Machine-learning estimates, not calculations

ML-estimated r²SCAN+rVV10 predicts that Pnma TiB(101) on P63/mmc Ti2AlN(0001) has a work of separation W_sep of 4.77 J/m2.
ML-estimated r²SCAN+rVV10 predicts that SrNb4O6 (001) on top of Pt3Si (11-1) has a work of separation W_sep of 1.99 J/m2.
ML-estimated r²SCAN+rVV10 gives P-421m AgYTe2(100) on Immm LiC(011) a work of separation W_sep of 0.25 J/m2.
ML-estimated r²SCAN+rVV10 gives TiSe2 (0001) on top of PtSe2 (0001) a work of separation W_sep of 0.32 J/m2.
ML-estimated r²SCAN+rVV10 gives hexagonal YSi2 (10-11) on top of NbC (100) a work of separation W_sep of 1.43 J/m2.
ML-estimated r²SCAN+rVV10 predicts that YB6 (110) on top of VN (100) has a work of separation W_sep of 2.32 J/m2.
ML-estimated r²SCAN+rVV10 gives Cr3C (010) on top of Na3As (0001) (remark: this method failed a lab check: work of separation) a work of separation W_sep of 1.63 J/m2.
ML-estimated r²SCAN+rVV10 predicts that TiAl3 (001) on top of CuAu3 (110) has a work of separation W_sep of 3.42 J/m2.
ML-estimated r²SCAN+rVV10 predicts that FeNi3 (110) on top of InSe (0001) [P6_3/mmc] (remark: this method failed a lab check: work of separation) has a work of separation W_sep of 1.49 J/m2.
ML-estimated r²SCAN+rVV10 gives Pm-3n Nb3Sn(100) on P4/nmm WO3(001) (remark: this method failed a lab check: work of separation) a work of separation W_sep of 2.66 J/m2.
ML-estimated r²SCAN+rVV10 gives Ag2BaSnSe4 (001) on top of SrO (100) a work of separation W_sep of 0.45 J/m2.
ML-estimated r²SCAN+rVV10 predicts that Zr (10-11) on top of Mo2N (101) has a work of separation W_sep of 4.53 J/m2.
ML-estimated r²SCAN+rVV10 gives Fm-3m Ni(100) on Fd-3m Ge(110) (remark: this method failed a lab check: work of separation) a work of separation W_sep of 3.55 J/m2.
ML-estimated r²SCAN+rVV10 gives Pt2Si (101) on top of Y2Si2O7 (110) (remark: this method failed a lab check: work of separation) a work of separation W_sep of 0.9 J/m2.
ML-estimated r²SCAN+rVV10 gives RuAl (110) on top of Bi2Ru2O7 (110) a work of separation W_sep of 2.78 J/m2.
ML-estimated r²SCAN+rVV10 gives Ni2Si (001) on top of zinc-blende BN (100) (remark: this method failed a lab check: work of separation) a work of separation W_sep of 3.28 J/m2.
ML-estimated r²SCAN+rVV10 gives C2/m CuAl(001) on P63/mmc Tb(10-11) a work of separation W_sep of 3.07 J/m2.
ML-estimated r²SCAN+rVV10 predicts that Pb2ZrTiO6 (110) [perovskite (100)] on top of Cu3TaSe4 (100) has a work of separation W_sep of 0.93 J/m2.
ML-estimated r²SCAN+rVV10 predicts that Al (110) on top of CoF2 (110) (remark: this method failed a lab check: work of separation) has a work of separation W_sep of 1.13 J/m2.
ML-estimated r²SCAN+rVV10 gives RbAu (110) on top of CdSnP2 (100) a work of separation W_sep of 0.93 J/m2.
ML-estimated r²SCAN+rVV10 gives Ag (100) on top of TiB2 (10-11) a work of separation W_sep of 2.29 J/m2.
ML-estimated r²SCAN+rVV10 gives InGaAs2 (100) [zincblende (110)] on top of CsBr (110) a work of separation W_sep of 0.38 J/m2.
ML-estimated r²SCAN+rVV10 gives PtTe2 (0001) on top of hexagonal YSi2 (10-10) a work of separation W_sep of 0.54 J/m2.
ML-estimated r²SCAN+rVV10 predicts that CaPtO3 (110) on top of InNbO4 (110) has a work of separation W_sep of 2.8 J/m2.